Machine-learning estimates, not calculations

CuAu-I ordered In₀.₅Ga₀.₅As (P-4m2, tetragonal), zinc–scandium defect pair (ZnIn–ScGa), ordered alloy structure by surrogate HSE06 → E_b for neutral pair from neutral constituents (isolated defects minus complex) 0.03 eV
β-Ga2O3 (C2/m), Mo on Ga's site next to Sn on Ga's site by ML-predicted HSE06 → E_b for (Mo_{Ga}–Sn_{Ga}) (q = +3) from Mo_{Ga} (q = +2) + Sn_{Ga} (q = +1) (isolated defects minus complex) -0.72 eV